Estimated by a model fitted to DFT

formula	space group	case	functional	result
zinc-blende GaSb	-	Si interstitial in charge state 0	ML-predicted r2SCAN	migration enthalpy 0.56 eV
β-Si3N4	-	Fe(i) [+3]	ML-r2SCAN	long-range migration barrier 0.35 eV
TiO2	-	vacancy-assisted As on Ti sites (with V_Ti) carrying total charge -3, anatase	ML-r2SCAN	migration enthalpy 2.67 eV
GaN	-	Ge atom at an interstitial site carrying total charge 0, wurtzite	ML-predicted r2SCAN	migration enthalpy 1.2 eV
zinc-blende ZnTe	-	Zn-site Si with an adjacent Zn vacancy with charge -2	estimated r2SCAN	kinetic barrier to long-range diffusion 1.54 eV
zinc-blende CdTe	-	0 state of Mn substituting Cd and migrating via a Cd vacancy	estimated r2SCAN	rate-limiting migration barrier 1.42 eV
BN	-	Cl_N–V_N pair carrying total charge +3, hexagonal	ML-HSE06	long-range migration barrier 4.31 eV
MgO	Fm-3m	interstitial Ti diffusion, rock-salt, charge +3	ML-predicted HSE06	migration barrier 1.59 eV
NiSi2	-	Si-site H with an adjacent Si vacancy, fluorite-type	ML-predicted r2SCAN	activation energy for migration 1.33 eV
ZrO2	-	Cr on interstitial sites in the +6 charge state, monoclinic	surrogate r2SCAN	migration barrier 2.15 eV
ZnS	-	Nb substituting Zn and migrating via a Zn vacancy in charge state +1, zinc-blende	surrogate r2SCAN	diffusion barrier 1.69 eV
WSe2	P63/mmc	Hf_i^+2, bulk 2H	ML-r2SCAN	migration barrier 1.76 eV